Approximate values from a learned model for materials that may not exist (not simulated directly)

When the rhenium trioxide-structured ReO₃ (110)–AgMg (110) interface is calculated with ML-r²SCAN+rVV10 (remark: this method failed a lab check), the work of separation W_sep is 1.8 J/m2.

When the thortveitite-structured Y₂Si₂O₇ (111)–Bi (0001) interface is calculated with ML-r²SCAN+rVV10 (remark: this method failed a lab check), the work of separation W_sep is 0.3 J/m2.

When the B-type pentoxide-structured Nb₂O₅ (110)–Ga (010) interface is calculated with ML-r²SCAN+rVV10 (remark: this method failed a lab check), the work of separation W_sep is 0.8 J/m2.

We ran ML-r²SCAN+rVV10 on the MnP-structured NiGe (011)–Sb (0001) interface (remark: this method failed a lab check) and found that its work of separation W_sep is 0.8 J/m2.

We ran ML-r²SCAN+rVV10 on the Al-terminated 312 MAX-structured Ti₃AlC₂ (0001)–CuAu (101) interface (remark: this method failed a lab check) and found that its work of separation W_sep is 3.0 J/m2.

We ran ML-r²SCAN+rVV10 on In(101) on Na2O(111) (antifluorite structure) (remark: this method failed a lab check) and found that its work of separation W_sep is 0.5 J/m2.

When the B-terminated rhombohedral MoB2-structured MoB₂ (0001)–Ni (001) interface is calculated with ML-r²SCAN+rVV10 (remark: this method failed a lab check), the work of separation W_sep is 4.7 J/m2.

We ran ML-r²SCAN+rVV10 on the GeO₂ (110) (rutile type)–Pd (111) interface (remark: this method failed a lab check) and found that its work of separation W_sep is 1.2 J/m2.

We ran ML-r²SCAN+rVV10 on the rhombohedral perovskite-structured LaAlO₃ (101̄4)–Pt (001) interface (remark: this method failed a lab check) and found that its work of separation W_sep is 1.5 J/m2.

We ran ML-r²SCAN+rVV10 on W(110) on LaGaO3(010) (orthorhombic perovskite structure) (remark: this method failed a lab check) and found that its work of separation W_sep is 3.0 J/m2.

We ran ML-r²SCAN+rVV10 on Sb(0001) on Ti2N(101) (anti-rutile structure) (remark: this method failed a lab check) and found that its work of separation W_sep is 1.9 J/m2.

We ran ML-r²SCAN+rVV10 on the rock salt-structured NaF (001)–Cd (0001) interface (remark: this method failed a lab check) and found that its work of separation W_sep is 0.3 J/m2.